Source of all values: a machine-learned model estimating the named method's output, not calculations or measurements. Some random noise has been added.

ML-estimated HSE06 predicts the defect-pair binding energy for the first-neighbour pair formed by Be substituting for W and Sn at a site normally held by W in monolayer WS2 (remark: all defects neutral) to be 1.5 eV.
Note on H at an interstitial site at the SiGe(110) face beneath a layer of Pd (remark: an idealized interface): minimum segregation energy (interface minus semiconductor interior, at the most favourable site) with ML-estimated r2SCAN is -1.34 eV.
In the ML-estimated r2SCAN description of Te at a site normally held by Ge sitting between the TiN (rock salt) film and the Ge(110) surface (remark: an idealized interface), the segregation energy per atom (most stable interface position minus a position inside the semiconductor) is -2.6 eV.
Question: For the complex formed when interstitial Ru joins a vacancy decorated with four Si on adjacent substitutional sites in Ge (remark: all defects neutral), what is the interstitial-to-cluster binding energy in ML-estimated HSE06? Answer: 5.0 eV.
Result for an interface between NiB (relaxed from COD 9008947) and Ge(110) containing substitutional Si on the Ge site (remark: an idealized interface), ML-estimated r2SCAN level, interfacial segregation energy (energy at the preferred interface site, taking the semiconductor interior as zero): 0.13 eV.
We consider interstitial O at the junction of Au3Zn and Si(111) (remark: an idealized interface), for which the ML-estimated r2SCAN interfacial dopant segregation energy is about -0.2 eV.
If ML-estimated HSE06 is used for the Ta interstitial and the H_Ge substitutional defect on neighbouring sites in germanium, the resulting association energy (energy released on pairing, with all species neutral) is about 2.46 eV.
The predicted pair binding energy for a single Nb interstitial as a nearest neighbour of As at a site normally held by O in polar orthorhombic HfO2 (remark: all defects neutral), using ML-estimated HSE06, is 4.2 eV.
